Rough figures, taken from calculations and perturbed at random

rutile titanium(IV) oxide (No. 136), Cr(i) diffusion, triply positive, unpaired electrons: 3 by approximate r2SCAN meta-GGA (remark: By the program's test, r2SCAN's top is a crossing of two electronic states, and not a smooth saddle) → migration energy along [0 0 1] 1.98 eV